According to ML-r²SCAN, SrZr2Al3Cu8Au4 [F-43m] has a predicted electronic band gap of 0.00 eV.